Estimated by a model fitted to DFT

Compound, Theory, Remark, Result
Hf2S(0001)/W2C(010) stack, ML-predicted r²SCAN+rVV10, -, work of separation per unit area 5.2 J/m²
Pm-3m MgAu(100) on Fd-3m LaPt2(110), ML-predicted r²SCAN+rVV10, -, work of separation per unit area 2.6 J/m²
Ni2Ge(001)/cubic GaN(110) stack, ML-predicted r²SCAN+rVV10, this method failed a lab check: work of separation, work of separation per unit area 2.3 J/m²
P-6m2 WC(10-10) on P4/mmm FePt(101), ML-predicted r²SCAN+rVV10, -, work of separation per unit area 3.8 J/m²
TiRe(110)/KErTe2(10-14) stack, ML-predicted r²SCAN+rVV10, this method failed a lab check: work of separation, work of separation per unit area 1.7 J/m²
TiAl3(112)/LaCu2(10-11) stack, ML-predicted r²SCAN+rVV10, -, work of separation per unit area 2.4 J/m²
BaTiSi3O9(0001)/Ag2GeS3(010) stack, ML-predicted r²SCAN+rVV10, -, work of separation per unit area 1 J/m²
TaIrTe4(001)/TaRu(111) stack, ML-predicted r²SCAN+rVV10, -, work of separation per unit area 1.8 J/m²
W(110) on an AlN(10−10) substrate, ML-predicted r²SCAN+rVV10, this method failed its lab check, interface separation energy 3.3 J/m²
Tm(10-11)/TiO2(110) (P4_2/mnm) stack, ML-predicted r²SCAN+rVV10, this method failed a lab check: work of separation, work of separation per unit area 3.6 J/m²
Al(100)/FeAl3Si2(001) stack, ML-predicted r²SCAN+rVV10, -, work of separation per unit area 2.1 J/m²
Ag2O(100)/Er2O2Se(0001) stack, ML-predicted r²SCAN+rVV10, -, work of separation per unit area 1 J/m²
Ag(110)/RbLuS2(0001) stack, ML-predicted r²SCAN+rVV10, this method failed a lab check: work of separation, work of separation per unit area 0.3 J/m²
Fm-3m Cu(111) on P-6m2 WN(10-10), ML-predicted r²SCAN+rVV10, -, work of separation per unit area 2 J/m²
Rb2O(111)/BaSnO3(100) stack, ML-predicted r²SCAN+rVV10, -, work of separation per unit area 1.2 J/m²
P6/mmm ZrB2(10-11) on Fm-3m SnTe(110), ML-predicted r²SCAN+rVV10, this method failed a lab check: work of separation, work of separation per unit area 1.5 J/m²
Yb(111)/Zr2Se(110) stack, ML-predicted r²SCAN+rVV10, -, work of separation per unit area 1.8 J/m²
NbSi2(10-10)/Zr5Si3(10-10) stack, ML-predicted r²SCAN+rVV10, -, work of separation per unit area 3.9 J/m²
Cr(110) on a PbF2(111) substrate, ML-predicted r²SCAN+rVV10, this method failed a lab check: a work of adhesion's change between two substrates, interface separation energy 1.3 J/m²
Al3Sc(111) on a LiYF4(112) substrate, ML-predicted r²SCAN+rVV10, this method failed a lab check: a work of adhesion's change between two substrates, interface separation energy 0.5 J/m²
NiSi(001)/CaF2(111) stack, ML-predicted r²SCAN+rVV10, this method failed a lab check: work of separation, work of separation per unit area 0.6 J/m²
VN(100)/LuIr2(100) stack, ML-predicted r²SCAN+rVV10, -, work of separation per unit area 2.5 J/m²
NbP(101)/BaAgP(11-20) stack, ML-predicted r²SCAN+rVV10, this method failed a lab check: work of separation, work of separation per unit area 1.7 J/m²
P-6m2 ZrTe(10-10) on Cmcm YGe3(010), ML-predicted r²SCAN+rVV10, -, work of separation per unit area 1.9 J/m²